Rough figures, taken from calculations and perturbed at random.

Estimated top of the highest hop in which the guest moves for vacancy-assisted diffusion of substitutional Te on Si sites in 3C-SiC (charge state +1, unpaired electrons: 1) (approximate HSE): about 5.57 eV.
In this work, the top of the highest hop in which the guest moves for vacancy-assisted diffusion of substitutional Hf on Y sites in rhombohedral YOF (charge state -2) at the approximate HSE level is 2.59 eV.
Next is vacancy-assisted diffusion of substitutional As on N sites in orthorhombic Si2N2O (charge state +1) (remark: The program warned of excitonic_instability at the lowest form or on the highest hop, so an electronic state may not be the lowest; At the highest saddle the closed shell isn't the lowest electronic state), where approximate r²SCAN puts the top of the highest hop in which the guest moves at about 3.77 eV.
Using approximate r²SCAN, we find that the top of the highest hop in which the guest moves for vacancy-assisted diffusion of substitutional Pt on Ni sites in orthorhombic NiSi is 2.51 eV.
At the approximate r²SCAN level, the top of the highest hop in which the guest moves for vacancy-assisted diffusion of substitutional Cl on O sites in θ-Al2O3 (charge state +1) (remark: At the highest saddle the closed shell isn't the lowest electronic state) is about 3.65 eV.
Approximate HSE predicts the top of the highest hop in which the guest moves for vacancy-assisted diffusion of substitutional Be on B sites in zinc blende BN (charge state -4) (remark: The guest and the vacancy have formal charges of one sign, so they may repel, and be kept together only by the definition) to be 2.47 eV.
For the top of the highest hop in which the guest moves for vacancy-assisted diffusion of substitutional Be on In sites in zinc blende InP (charge state -4) (remark: The guest and the vacancy have formal charges of one sign, so they may repel, and be kept together only by the definition), the approximate r²SCAN value is 1.70 eV.
